ML-r²SCAN+rVV10 predicts that PtSiF6 [P-1] has an average phonon frequency ⟨ω⟩ of 374 cm-1.

ML-DFT-r2SCAN gives MgHfGa6 [P4/mmm] a reflectivity (650 nm) of 73.7 %.